{"formula": "KLiMgO₂", "sg": "C2/m", "xc": "ML-HSE", "birefringence Δn": 0.028}
{"formula": "V₂GaAu₄", "sg": "P1̄", "xc": "ML-r²SCAN", "reflectivity for light of wavelength 450 nm [%]": 56.1}
{"formula": "GaCo₅SnAs₆Ir₅", "sg": "P3m1", "xc": "ML-r²SCAN", "ρλ figure of merit along the worst transport axis [×10⁻¹⁶ Ω m²]": 41.8}
{"formula": "Sr2Cr2Zn3", "sg": "C2/m", "xc": "ML-r²SCAN", "elastic tensor component C66 [GPa]": 24.7}